amorphous 50SiO2–17.8Al2O3–13.8B2O3–18.4CaO (mol%)
functional: ML-r2SCAN
remark: a learned potential made the glass
static k value: 5.87

amorphous 73.4HfO2–13Ta2O5–13.6SrO (mol%)
functional: ML-r2SCAN
remark: a learned potential made the glass
static k value: 18.0

amorphous Te46Ge17P11Se26
functional: ML-r2SCAN
remark: a learned potential made the glass
static k value: 18.2

amorphous 58ZrO2–42CaO (mol%)
functional: ML-r2SCAN
remark: a learned potential made the glass
static k value: 18.9

amorphous Si0.53Ca0.43Al0.04O0.45N0.734
functional: ML-r2SCAN
remark: a learned potential made the glass
static k value: 11.4

amorphous Si68Zr32 oxynitride with 26% N
functional: ML-r2SCAN
remark: a learned potential made the glass
static k value: 9.6

amorphous Sn40Si28Sb23Hf9 oxide
functional: ML-r2SCAN
remark: a learned potential made the glass
static k value: 11.0

amorphous Sb40As28Se18Te14
functional: ML-r2SCAN
remark: a learned potential made the glass
static k value: 35.0

amorphous 52.1Ta2O5–18.8Bi2O3–29.1ZrO2 (mol%)
functional: ML-r2SCAN
remark: a learned potential made the glass
static k value: 22.1

amorphous Si0.89Zn0.11O0.359N1.021
functional: ML-r2SCAN
remark: a learned potential made the glass
static k value: 8.1

amorphous 85.7TiO2-5.8In2O3-8.5ZrO2 (mol%)
functional: ML-r2SCAN
remark: a learned potential made the glass
static k value: 29.5

amorphous Ti45Se55
functional: ML-r2SCAN
remark: a learned potential made the glass
static k value: 20.1

amorphous Al0.72Hf0.17Si0.11O1.384N0.171
functional: ML-r2SCAN
remark: a learned potential made the glass
static k value: 10.1

amorphous Al0.52Zn0.48O1.132N0.085
functional: ML-r2SCAN
remark: a learned potential made the glass
static k value: 10.1

amorphous Si0.7B0.18Ba0.12O1.415N0.25
functional: ML-r2SCAN
remark: a learned potential made the glass
static k value: 5.87

amorphous Ge28S65Se7
functional: ML-r2SCAN
remark: a learned potential made the glass
static k value: 5.73